Predictions of a model fitted to DFT for known or invented materials (not calculations):

| compound | functional | remark | energy of formation ΔEf [eV/atom] |
|---|---|---|---|
| a-Zr0.38Ti0.31Y0.31O1.85 | ML-r2SCAN+rVV10 | a learned potential made the glass | -3.6 |
| a-Ge0.05Se0.52S0.43 | ML-r2SCAN+rVV10 | a learned potential made the glass | 0.1 |
| a-Te0.45La0.29Al0.17B0.09O1.72 | ML-r2SCAN+rVV10 | a learned potential made the glass | -2.3 |
| a-Zr0.55Ta0.3Si0.11Zn0.04O2.11 | ML-r2SCAN+rVV10 | a learned potential made the glass | -3.3 |
| amorphous P87Na13 oxide | ML-r2SCAN+rVV10 | a learned potential made the glass | -2.3 |
| a-Al0.68Si0.28B0.04O1.64 | ML-r2SCAN+rVV10 | a learned potential made the glass | -3.1 |
| a-Sn0.43Al0.32Zn0.25O1.59 | ML-r2SCAN+rVV10 | a learned potential made the glass | -2.2 |
| a-Bi0.35V0.08Se0.57 | ML-r2SCAN+rVV10 | a learned potential made the glass | -0.4 |
| Ag0.59Ta0.16Ge0.25 amorphous alloy | ML-r2SCAN+rVV10 | a learned potential made the glass | 0.2 |
| Fe0.75Ta0.13Si0.1P0.02 amorphous alloy | ML-r2SCAN meta-GGA | a learned potential made the glass | 0.0 |
| a-In0.51La0.32W0.17O1.75 | ML-r2SCAN+rVV10 | a learned potential made the glass | -2.5 |
| amorphous Te45Si30Nb25 oxide | ML-r2SCAN+rVV10 | a learned potential made the glass | -2.1 |
| Y0.53Ta0.29Ba0.18 amorphous alloy | ML-r2SCAN meta-GGA | a learned potential made the glass | 0.2 |
| amorphous Al51Zr29Si20 oxide | ML-r2SCAN+rVV10 | a learned potential made the glass | -3.3 |
| a-Na0.45Te0.43In0.12O1.26 | ML-r2SCAN+rVV10 | a learned potential made the glass | -1.6 |
| amorphous Al40Zr35Si25 oxide | ML-r2SCAN+rVV10 | a learned potential made the glass | -3.3 |
| amorphous Pt80Y20 oxide | ML-r2SCAN+rVV10 | a learned potential made the glass | -1.6 |
| a-Ti0.71Zr0.19Mg0.05Si0.05O1.95 | ML-r2SCAN+rVV10 | a learned potential made the glass | -3.3 |
| W0.45Fe0.24B0.31 amorphous alloy | ML-r2SCAN meta-GGA | a learned potential made the glass | 0.1 |
| amorphous silicon boron oxynitride (B/(Si+B) = 0.21, N/(N+O) = 0.5) | ML-r2SCAN+rVV10 | a learned potential made the glass | -1.8 |
| a-Si0.47Y0.37Al0.11La0.05O1.73 | ML-r2SCAN+rVV10 | a learned potential made the glass | -3.4 |
| amorphous silicon-boron-nitrogen-hydrogen (63 at.% Si, 7 at.% B, 24 at.% N and 6 at.% H, ρ = 2.479 g/cm³) | ML-r2SCAN+rVV10 | a learned potential made the glass | -0.2 |
| amorphous Ge74Mg15Fe11 oxide | ML-r2SCAN+rVV10 | a learned potential made the glass | -1.9 |
| amorphous silicon magnesium oxynitride (Mg/(Si+Mg) = 0.22, N/(N+O) = 0.23) | ML-r2SCAN+rVV10 | a learned potential made the glass | -2.5 |
| amorphous silicon aluminum oxynitride (Al/(Si+Al) = 0.28, N/(N+O) = 0.26) | ML-r2SCAN+rVV10 | a learned potential made the glass | -2.4 |
| a-Ge0.41Si0.24Te0.35 | ML-r2SCAN+rVV10 | a learned potential made the glass | 0.1 |
| amorphous Mg53B31Si16 oxide | ML-r2SCAN+rVV10 | a learned potential made the glass | -2.9 |
| amorphous aluminum hafnium silicon oxynitride (Hf/(Al+Hf+Si) = 0.33, Si/(Al+Hf+Si) = 0.17, N/(N+O) = 0.16) | ML-r2SCAN+rVV10 | a learned potential made the glass | -3.0 |
| a-Al0.08Sb0.16Te0.76 | ML-r2SCAN+rVV10 | a learned potential made the glass | 0.0 |
| amorphous silicon-boron-hydrogen (75 at.% Si, 16 at.% B and 9 at.% H, ρ = 1.516 g/cm³) | ML-r2SCAN+rVV10 | a learned potential made the glass | 0.4 |
| amorphous Ca51Si49 oxide | ML-r2SCAN+rVV10 | a learned potential made the glass | -3.2 |
| a-(ZnO)0.753(SnO2)0.216(Y2O3)0.031 | ML-r2SCAN+rVV10 | a learned potential made the glass | -1.8 |